Values estimated by a neural network (not simulated directly).

Q: What does ML-r²SCAN give for Ca2Cd2IrPdO8 in P2/c (temperature: 300)?
A: The mean κ_lat at 300 K with no phonon–isotope scattering (r2SCAN phonon BTE) is 5.0 W/(m·K).

Task: estimate the ML-r²SCAN result for c-BN(001) with a ScPd overlayer.
Answer: interfacial energy γ 2.25 J/m2